{"compound": "(10-11)-oriented NiGe64 surface", "space_group": "R-3m, rhombohedral", "method": "ML-PBEsol", "work function [eV]": 4.70}
{"compound": "a-Zr0.45Hf0.38Sc0.17O1.915", "method": "ML-r2SCAN+rVV10", "remark": "a learned potential made the glass", "Young's modulus [GPa]": 143}
{"compound": "Zr3Cu2P4", "space_group": "R-3m", "method": "ML-r2SCAN+rVV10", "estimated band gap [eV]": 0.00}
{"compound": "Ra3La8CoNi6O21", "space_group": "P2_1, monoclinic", "method": "ML-r2SCAN+U and HSE06", "static dielectric constant": 26.5}
{"compound": "CuZnNiTeO6", "space_group": "Ibca, orthorhombic", "system": "O-site vacancy, in the growth that favours it most", "method": "ML-r2SCAN+rVV10 with HSE06 band edges", "remark": "further charges may be stable", "formation energy with Fermi level in mid gap [eV]": 1.45}
{"compound": "a-Si0.58La0.29Al0.13O1.79", "method": "ML-r²SCAN", "remark": "a learned potential made the glass", "formation energy [eV/atom]": -3.20}
{"compound": "a-Ge48Se25Si27", "method": "ML-r2SCAN with HSE06's shift", "remark": "a learned potential made the glass; this method failed a lab check", "estimated Tauc gap [eV]": 0.84}
{"compound": "a-AlSiSrOxNy (Al:Si:Sr = 60:37:3, O:N = 77:23)", "method": "ML-HSE06", "remark": "a learned potential made the glass", "estimated gap with tail states [eV]": 4.41}